Q: What does ML-r²SCAN give for Ba2MgAu7 (P-4m2)?
A: The interband contribution to ε2 at 1 eV is 27.

Q: What does ML-r²SCAN+U+rVV10 shifted to the HSE06 gap give for Na6MnBr6F2 (Pbca)?
A: The direct absorption edge (α = 10 μm⁻¹) is 6.2 eV.

Q: What does ML-r²SCAN give for a neutral scandium-site vacancy in ScPdSb2 (P4/nmm)?
A: The change in net spin moment caused by a single vacancy is 0.00 μ_B.

Task: estimate the ML-r²SCAN and HSE06 result for LiGaWTeO8 (P21/c).
Answer: electronic dipole polarizability 15 Å³ per formula unit

Task: estimate the ML-r²SCAN result for NiGeC (C2/m).
Answer: longitudinal sound velocity 5.2 km s⁻¹

Q: What does ML-r²SCAN give for MgCd2Ag6GeC2S12 (R3m)?
A: The estimated Eg (direct) is 1.0 eV.

Task: estimate the ML-r²SCAN result for the (001) Sc2CoGe2 surface (C2/m).
Answer: direction-averaged surface stress (tensile positive) 1.3 N/m

Task: estimate the ML-r²SCAN result for Sr3Al7Ag3Ge4 (Fm-3m).
Answer: solar absorptance of an opaque sample 42 %

Q: What does ML-r²SCAN give for VMn2Ru3 (Cmmm)?
A: The magnetisation μ0M is 1.03 T.

Task: estimate the ML-r²SCAN result for Sn2PdSi2 (C2/m).
Answer: bandwidth of hyperbolic dispersion 0.00 eV

Q: What does ML-r²SCAN give for ThIrSi (P-6m2)?
A: The density ρ is 12 g/cc.

Q: What does ML-r²SCAN+rVV10 give for RbInCdS3 (Pnna) (at 300 K)?
A: The percentage contribution of tunneling to thermal conductivity is 17.